At the ML-r²SCAN level, Ca35Zr2Ti7AlRh16 [No. 8] shows an interband ε2 (3 eV) of 8.7.
At the ML-HSE06 level, SnSi2P4 [P-42m] shows a birefringence of 0.056.
At the ML-HSE06 level, Bi2ZnZrO6 [Pc] shows a predicted band gap with spin-orbit coupling of 3.59 eV.
At the ML-r2SCAN shifted to the HSE06 gap level, Ca3Sb2F [No. 15] shows a refractive index at 589 nm of 3.36.